triclinic Ti2MnLa6Se14 [P1]; ML-r²SCAN+rVV10; splitting between the lowest CB and the next like-spin CB: 0.0 eV
rhombohedral ScCe3Na4S8 [R-3m]; ML-r2SCAN meta-GGA; splitting between the lowest CB and the next like-spin CB: 0.0 eV
CuGaF6 [P-1]; ML-r2SCAN meta-GGA; splitting between the lowest CB and the next like-spin CB: 0.1 eV
Fr2RbGdCl6 [Fm-3m]; ML-r²SCAN+rVV10; splitting between the lowest CB and the next like-spin CB: 0.0 eV
triclinic CoSb2F12 (cobalt(II) hexafluoroantimonate) [P-1]; ML-r²SCAN+U; splitting between the lowest CB and the next like-spin CB: 0.5 eV
monoclinic MnPbF4 [C2/c]; ML-r²SCAN+U; splitting between the lowest CB and the next like-spin CB: 0.6 eV
monoclinic MnKOCl6 [Cm]; ML-r²SCAN+U+rVV10; splitting between the lowest CB and the next like-spin CB: 0.2 eV
rhombohedral PuNiF6 [R-3]; ML-r²SCAN+U; splitting between the lowest CB and the next like-spin CB: 0.1 eV
Mg2ZnV2O8 [Cmce]; ML-r²SCAN+U; splitting between the lowest CB and the next like-spin CB: 0.0 eV
trigonal BiSn4Fe7I28Br4 [P312]; ML-r²SCAN+U+rVV10; splitting between the lowest CB and the next like-spin CB: 0.0 eV
NaPuCl4 [P4/mmm]; ML-r²SCAN+U+rVV10; splitting between the lowest CB and the next like-spin CB: 0.1 eV
orthorhombic ScCoRbSe3 [Cmcm]; ML-r²SCAN+rVV10; splitting between the lowest CB and the next like-spin CB: 0.1 eV
triclinic C22H18NiN10O14S4 [P-1]; ML-r²SCAN+rVV10; splitting between the lowest CB and the next like-spin CB: 0.1 eV
triclinic MgCoFe2Ba3P6O24 [P1]; ML-r²SCAN+U; splitting between the lowest CB and the next like-spin CB: 0.1 eV
trigonal Mo2GaCsO8 [P-3]; ML-r²SCAN+U; splitting between the lowest CB and the next like-spin CB: 0.0 eV
orthorhombic Mn5TiBa3O13 [Fmmm]; ML-r²SCAN+U; splitting between the lowest CB and the next like-spin CB: 0.1 eV